Machine-learning estimates for materials that may not exist (not simulated directly).

We ran ML-HSE06 + spin-orbit coupling on the interface of CdS0.125Se0.5625Te0.3125 with CdSe0.5625S0.4375, pseudomorphic on ZnTe(001) (remark: this method failed a lab check) and found that its conduction band offset ΔEc (positive if lower in CdS0.125Se0.5625Te0.3125) is -0.08 eV. We ran ML-DFT (r2SCAN) on orthorhombic BiTiO3 in No. 46 and found that its ΔEf is -2.33 eV per atom. We ran ML-DFT (r2SCAN) on crystalline HfMoC2/Al2O3 (remark: a learned potential made the glass) and found that its work per unit area to separate the interface without relaxation is 1.42 J m⁻². When Cr6RhO12 in R-3 is calculated with ML-DFT (r2SCAN), the estimated E_gap is 0.00 eV.